Estimated by a model fitted to DFT

When hexagonal ZnO(0001)A on top of cubic Ar(111) is calculated with surrogate r2SCAN+rVV10, the work of separation (WoS) is 0.06 J/m². When P63/mmc VP(10-10) on P4mm BaTiO3(100) is calculated with surrogate r2SCAN+rVV10 (remark: this method failed a lab check: work of separation), the work of separation (WoS) is 1.17 J/m². When tetragonal TiAl(001) on top of hexagonal ThNi2(0001) is calculated with surrogate r2SCAN+rVV10, the work of separation (WoS) is 4.98 J/m². When hexagonal AuSn(10-10) on top of hexagonal MoN(10-10) is calculated with surrogate r2SCAN+rVV10, the work of separation (WoS) is 1.57 J/m².